Machine-learning estimates, not calculations

crystal	method	remark	result
Ti2InN(0001)/orthorhombic CsPbBr3(010) interface	ML-predicted r2SCAN+rVV10	this method failed a lab check: work of separation	work of separation (WoS) 2.11 J m-2
Au(110)/PdCoO2(01-12) interface	ML-predicted r2SCAN+rVV10	-	work of separation (WoS) 1.59 J m-2
P63/mmc Os(10-10) on Fm-3m PbTe(110)	ML-predicted r2SCAN+rVV10	this method failed a lab check: work of separation	work of separation (WoS) 1.76 J m-2
LaNi2(110)/Mo3Te4(01-12) interface	ML-predicted r2SCAN+rVV10	-	work of separation (WoS) 1.82 J m-2
Fd-3m LuRh2(111) on Pna21 ZnSiN2(100)	ML-predicted r2SCAN+rVV10	this method failed a lab check: work of separation	work of separation (WoS) 2.79 J m-2
P63/mmc Ti(10-11) on Fm-3m K2S(110)	ML-predicted r2SCAN+rVV10	this method failed a lab check: work of separation	work of separation (WoS) 1.2 J m-2
BP(110)/CaP(10-10) interface	ML-predicted r2SCAN+rVV10	-	work of separation (WoS) 1.65 J m-2
Cu3Au(111) on C-ended WC(0001) (tungsten carbide structure)	ML-predicted r2SCAN+rVV10	this method has passed no lab check, and failed one on pairs that react	interfacial cleavage energy 3.79 J m-2
InTe(110)/Ta2N(10-10) interface	ML-predicted r2SCAN+rVV10	-	work of separation (WoS) 2 J m-2
Mg(0001) on top of BaWO4(101)	ML-predicted r2SCAN+rVV10	this method failed a lab check: a work of adhesion's change between two substrates	interfacial cleavage energy 0.4 J m-2
CuGaSe2(110)/Sr2ZnN2(001) interface	ML-predicted r2SCAN+rVV10	-	work of separation (WoS) 0.53 J m-2
LiZnN(110)/InAs(110) interface	ML-predicted r2SCAN+rVV10	-	work of separation (WoS) 0.86 J m-2
Pmmn CuTe(001) on Fm-3m Fe3Al(110)	ML-predicted r2SCAN+rVV10	-	work of separation (WoS) 1.21 J m-2
Fd-3m LaRu2(111) on P63/mmc LiO(0001)	ML-predicted r2SCAN+rVV10	this method failed a lab check: work of separation	work of separation (WoS) 5.54 J m-2
Cu3Al(001)/NdS(100) interface	ML-predicted r2SCAN+rVV10	-	work of separation (WoS) 1.7 J m-2
Al(111)/BaNbO3(100) interface	ML-predicted r2SCAN+rVV10	-	work of separation (WoS) 1.45 J m-2